compound & symmetry & system & method & remark & result \\
\hline
trigonal Co2PdO4 & No. 164 & - & ML-DFT (r2SCAN) & - & room-temperature resistivity 24.5 μΩ-cm \\
triclinic SrCaMoTe4 & No. 2 & - & ML-DFT (r2SCAN) & - & formation energy -1.09 eV atom⁻¹ \\
tetragonal CuAlSnS4 & No. 82 & V(Cu) & ML-DD-RSH-CAM & further charges may be stable & charge-state transition level (-/0) referenced to the VBM 0.75 eV \\
trigonal TiSiN & No. 164 & V(N)^×, N-rich limit & ML-DFT (r2SCAN) & - & ΔEf 2.40 eV \\
BeAl3As3S & Pmn21 & - & ML-HSEsol & - & formation energy -0.68 eV atom⁻¹ \\
TiPt8/zinc oxide (000-1) metal-semiconductor junction & - & - & ML-r2SCAN with HSE06 band edges & this method failed a lab check & Ec − EF at the interface 0.30 eV \\
orthorhombic Y3NbO7 & No. 20 & - & ML-hybrid DFT (HSE06) & - & clamped-ion dielectric permittivity ε(∞) 4.09 \\
monoclinic TiZnSi & No. 15 & - & ML-DFT (r2SCAN) & - & αV/3 at room temperature 11.8 ×10⁻⁶ K⁻¹ \\
platinum ditelluride–ML bismuth oxybromide interface & - & - & ML-r2SCAN+rVV10 & - & unrelaxed work of separation W_sep 0.22 J/m2 \\
monoclinic ordered KGa0.5Al0.5Se2 & No. 15 & paired Se-on-K and K-on-Se antisites, charge: 0 & ML-DFT (r2SCAN) & - & formation energy of a close antisite pair 2.69 eV \\
orthorhombic NbAu & No. 67 & (110) slab & ML-DFT (r2SCAN) & - & electron work function 4.46 eV \\
rhombohedral ordered Zn0.2Cd0.8Te0.8S0.2 & No. 160 & temperature: 300 & ML-DFT (r2SCAN) & - & Tr(κL)/3 of the isotopically pure material at room temperature (BTE, r2SCAN functional) 3.7 W/m·K \\
hexagonal carbon(0001)/fluorite-type nickel disilicide (110) & - & - & ML-r2SCAN+rVV10 & this method failed a lab check & separation work 0.33 J/m2 \\
hexagonal Mg6AgSn & No. 187 & (11-22) slab & ML-DFT (r2SCAN) & - & surface formation energy 0.67 J/m2 \\
AuI bilayer & - & - & ML-r2SCAN+rVV10 & this method failed a lab check & interfacial work of separation 0.262 J/m2 \\
SrCaTaInO6 & Pmn21 & - & ML-DFT (r2SCAN) & - & εs 23.3 \\